ML-r²SCAN gives orthorhombic CaSc2Co4Sn4 (Immm) a states at the Fermi level of 0.501 per eV per atom.
ML-r²SCAN predicts that tetragonal La8Cu8AgAu11 (P4mm) has a states at the Fermi level of 0.492 per eV per atom.
ML-r²SCAN predicts that tetragonal Sr2Fe4Ni6IrPt2 (I4mm) has a states at the Fermi level of 0.618 per eV per atom.
ML-r2SCAN+rVV10 predicts that orthorhombic SrRhAs2 (Cmm2) has a states at the Fermi level of 0.441 per eV per atom.
ML-r²SCAN predicts that trigonal Cu4Zn3Al2 (P-3m1) has a states at the Fermi level of 0.179 per eV per atom.
ML-r²SCAN predicts that tetragonal Zr4AlS3 (I4/mmm) has a states at the Fermi level of 0.410 per eV per atom.
ML-r²SCAN predicts that La2Ni3Zn (P63/mmc) has a states at the Fermi level of 0.692 per eV per atom.
ML-r²SCAN predicts that Hf3Cu8Si2 (P-1) has a states at the Fermi level of 0.446 per eV per atom.
ML-r²SCAN gives monoclinic Sr2Ag2In (C2/c) a states at the Fermi level of 0.631 per eV per atom.
ML-r²SCAN gives tetragonal Ni4PdAl5 (P4/mmm) a states at the Fermi level of 0.383 per eV per atom.
ML-r²SCAN gives orthorhombic NbPd3 (Pmmn) a states at the Fermi level of 0.525 per eV per atom.
ML-r²SCAN predicts that tetragonal Ba2Au3Al4In (P-4m2) has a states at the Fermi level of 0.505 per eV per atom.
ML-r²SCAN predicts that cubic Al6CuAg (Fm-3m) has a states at the Fermi level of 0.314 per eV per atom.
ML-r²SCAN predicts that La2CoCuSn2 (P3m1) has a states at the Fermi level of 0.485 per eV per atom.
ML-r²SCAN gives trigonal Ti2Cu4Li3 (P-3m1) a states at the Fermi level of 0.473 per eV per atom.
ML-r²SCAN gives trigonal Sr2La6Ga14Cu2Ge (P3m1) a states at the Fermi level of 0.353 per eV per atom.
ML-r²SCAN gives hexagonal ScCoAs (P-62m) a states at the Fermi level of 0.181 per eV per atom.
ML-r²SCAN gives orthorhombic SrMg2In (Cmcm) a states at the Fermi level of 0.506 per eV per atom.
ML-r²SCAN gives Ni3Ag6Pd (Imm2) a states at the Fermi level of 0.521 per eV per atom.
ML-r²SCAN gives tetragonal Ca2PdPt4In3 (P-4m2) a states at the Fermi level of 0.381 per eV per atom.
ML-r²SCAN gives trigonal Sc3Zn2Al (P-3m1) a states at the Fermi level of 0.703 per eV per atom.
ML-r²SCAN gives orthorhombic Ca5IrGe2 (Pbam) a states at the Fermi level of 0.393 per eV per atom.
ML-r²SCAN predicts that orthorhombic LaMg4Pt (Pmma) has a states at the Fermi level of 0.614 per eV per atom.
ML-r²SCAN gives tetragonal LaAg2GaGe (P4/nmm) a states at the Fermi level of 0.359 per eV per atom.